Ag3Ba2Ge4Sn [P-4m2] by ML-r2SCAN -> ρ_0 × λ 24.7 ×10⁻¹⁶ Ω m²
V5B2P2 [Amm2] by ML-r2SCAN -> ρ_0 × λ 16.5 ×10⁻¹⁶ Ω m²
Bi2Co2Mn [P2/m] by ML-r2SCAN -> ρ_0 × λ 19.4 ×10⁻¹⁶ Ω m²
Ni3Sb [Cm] by ML-r2SCAN -> ρ_0 × λ 11.6 ×10⁻¹⁶ Ω m²